Surrogate-model predictions

Calculations on migration of the Cl(C)–V(C) pair in 4H-carborundum (+3 charge state) with surrogate DFT-HSE06 yield a migration barrier of 4.6 eV.